Neural-network predictions for possibly hypothetical materials (not first-principles results):

Compound; Method; Remark; Result
Zn0.4375Cd0.5625Se/AlP0.25Sb0.75 on InAs(001); ML-HSE06+SOC; this method failed a lab check; valence band offset (Zn₀.₄₃₇₅Cd₀.₅₆₂₅Se relative to AlP₀.₂₅Sb₀.₇₅) -0.96 eV
ReRu/Al₂O₃ interface; ML-DFT-r2SCAN; a learned potential made the glass; rigid work of separation 1.74 J m-2
Pbcn Mo2C(010) on I41/a SrMoO4(101); ML-r²SCAN+rVV10; this method failed a lab check; interfacial work of separation 1.27 J m-2
ML WSSe (Se side down)/Ru(112̄0); ML-r²SCAN+rVV10; -; unrelaxed W_sep 1.43 J m-2